Within ML-r²SCAN, Na2Cu2CeS4 (#12) is found to have a CBM effective mass of 27 m₀.

the interface of In0.4375Ga0.5625As0.9375Sb0.0625 with Al0.75In0.25As, (001) orientation, at the in-plane lattice constant of InP was studied in ML-HSE06 with spin–orbit coupling (remark: this method failed a lab check), where its hole barrier from the first layer into the second layer equals 0.4 eV.

TlBiSe2 (R-3m) was studied in ML-r²SCAN, where its isotopically pure average lattice thermal conductivity at 300 K (r2SCAN, BTE) equals 1.0 W/m-K.

Within ML-r²SCAN, LuScAs2 (R-3m) is found to have a bulk modulus K of 88 GPa.

Within ML-r²SCAN, LaCdGa (Cmm2) is found to have a ρ(300 K) of 69 μΩ-cm.

Within ML-r2SCAN+rVV10, amorphous 81.7ZnO·13In2O3·5.3Lu2O3 (remark: a learned potential made the glass) is found to have a mass density (ρ) of 6.4 g/cm^3.

Within ML-r²SCAN, Ti6BO5 (C2/m) is found to have a predicted Eg of 0.0 eV.

the ZrNi2Si2/Si(001) contact, with Se segregated at the interface was studied in ML-r2SCAN with HSE06 band edges (remark: this method failed a lab check), where its Schottky barrier height for electrons equals 0.4 eV.

A (201)-oriented surface of MgMnB2 (#62) was studied in ML-r²SCAN, where its surface energy per unit area equals 1.9 J/m2.

the ZrNi2Ga/Si(001) contact was studied in ML-r2SCAN with HSE06 band edges (remark: this method failed a lab check), where its Schottky barrier height for electrons equals 0.3 eV.

monolayer MoS2 on a VN(100) electrode was studied in ML-r2SCAN+rVV10 with HSE06 band edges (remark: this method failed a lab check), where its Schottky barrier height for electrons equals 0.2 eV.

Within ML-PBEsol with spin–orbit coupling, BeV3CrH3 (R3m) is found to have a ρ(300 K) of 31 μΩ-cm.

Within ML-r²SCAN, a (010)-oriented surface of Ca5Ti4O13 (#36) is found to have an ionization potential (IP) of 6.0 eV.

Zr(0001) on Ti-ended Ti2AlN(0001) (211 MAX structure) was studied in ML-r2SCAN+rVV10 (remark: this method failed a lab check), where its work of separation (WoS) equals 4.2 J/m2.

Within ML-r²SCAN, Au2Hf2O5 (Pmn21) is found to have a ρ(300 K) of 36 μΩ-cm.

Ti3Cu4Si6 (#139) was studied in ML-r²SCAN, where its plasma frequency equals 3.0 eV.

the a-Al0.7Si0.3O1.2N0.3–AlGaAs2 interface was studied in ML-r2SCAN with hybrid band edges (remark: a learned potential made the glass; this method failed a lab check), where its conduction band offset (insulator minus the semiconductor) equals 1.6 eV.

MgIn2Sn (#123) was studied in ML-r²SCAN, where its predicted Eg equals 0.0 eV.

the rhombohedral MgCN2(01-12)/rhombohedral Bi2Te3(0001) heterojunction was studied in ML-r2SCAN+rVV10 with HSE06 band edges, where its hole barrier from the film into the substrate equals -0.7 eV.

Li2ZnAlF7 (#1) was studied in ML-HSE06, where its optical permittivity ε_opt equals 2.0.

A (114)-oriented surface of RuIn3 (#139) was studied in ML-r²SCAN, where its workfunction equals 4.2 eV.

The Fe_Ga defect in Ga3AlP4 (#215) (growth conditions giving the lowest defect formation energy) was studied in ML-r2SCAN with HSE06 band edges (remark: further charges may be stable), where its E_form (EF at midgap) equals 1.4 eV.

NiMn3O8·4H2O (P-1) was studied in ML-HSE06, where its predicted Eg equals 2.7 eV.

Tl3Cd deposited on a-HfO2 was studied in ML-r²SCAN (remark: a learned potential made the glass), where its unrelaxed interfacial separation energy per unit area equals 0.4 J/m2.